Estimates for ideal, clean interfaces

- potassium tetrachloropalladate(II) (001) covered by titanium monosilicide (210): surrogate r2SCAN+rVV10 (remark: this method failed a lab check: work of separation) work of separation 1 J/m²
- titanium(III) oxide (11-20) covered by dititanium oxide (01-11): surrogate r2SCAN+rVV10 work of separation 2.5 J/m²
- titanium diselenide (0001) covered by tantalum diantimonide (20-1): surrogate r2SCAN+rVV10 work of separation 0.4 J/m²
- potassium cuprate(III) (110) covered by lead (111): surrogate r2SCAN+rVV10 (remark: this method failed a lab check: work of separation) work of separation 0.5 J/m²
- Mo3Ga (100) covered by Pd3Sn (111): surrogate r2SCAN+rVV10 work of separation 3.6 J/m²
- P21/m Ir4Si5(001) on P-6m2 WC(10-11): surrogate r2SCAN+rVV10 work of separation 4.2 J/m²
- zirconium monosilicide (010) covered by dimolybdenum boride (101): surrogate r2SCAN+rVV10 work of separation 3.8 J/m²